# Machine-learning estimates for real and hypothetical materials

- orthorhombic CaZnF4 (Pmc2_1): ML-r2SCAN+U and HSE06 optical permittivity ε_opt 2.19